README: all listed values are machine-learned estimates of what the stated method would give and should not be cited as calculations or measurements. Some random noise has been added.

Property: interface segregation energy; system: interstitial Co at the plane of contact between Zr5Ge3 and Si(001) (remark: an idealized interface); ML-estimated r2SCAN value: about -4.0 eV.
Here the dopant segregation energy (best interface site relative to the semiconductor interior, negative if the interface is preferred) for the Pt2Ga3 (relaxed from COD 7221119)/Si(111) heterointerface hosting C at an interstitial site (remark: an idealized interface) is given by ML-estimated r2SCAN as about -1.06 eV.
For interstitial Co at the interface of ScNi2Ga on Si(001) (remark: an idealized interface), the interfacial dopant segregation energy expected from ML-estimated r2SCAN is about -2.0 eV.
ML-estimated r2SCAN predicts the best-site segregation energy for Zn at an interstitial site at an interface site in the TiCu2Al (relaxed from COD 1541231)/Si(110) stack (remark: an idealized interface) to be -2.5 eV.
Checked the ML-estimated r2SCAN bulk-to-interface segregation energy for the Au/Ge(001) interface with substitutional C (remark: an idealized interface) and got 0.07 eV.
For reference, the ML-estimated r2SCAN segregation energy (dopant energy at the best interface site minus that inside the semiconductor) for interstitial N at the SiGe(001) face beneath a layer of Pt3Si (remark: an idealized interface) is -2.4 eV.
In the ML-estimated r2SCAN description of B occupying one Si site at the interface of GdSi on Si(110) (remark: an idealized interface), the best-site segregation energy (interface minus semiconductor interior) is -1.3 eV.
Checked the ML-estimated r2SCAN segregation energy (minimum dopant energy over interface sites minus its energy within the semiconductor) for the Li (bcc)/Ge(001) heterointerface hosting Mo at an interstitial site (remark: an idealized interface) and got about -2.2 eV.
Going by ML-estimated r2SCAN, the bulk-to-interface transfer energy (dopant energy at the best interface site minus that in the semiconductor) for an interface between amorphous Zn0.7Zr0.3O1.3 and Si(001) containing an extra Sc atom between lattice sites (remark: an idealized interface; a learned potential made the glass) should be -3.7 eV.
For the segregation energy for the O interstitial at an interface site in the Pt3Si/Ge(001) stack (remark: an idealized interface), the ML-estimated r2SCAN value is about -1.3 eV.
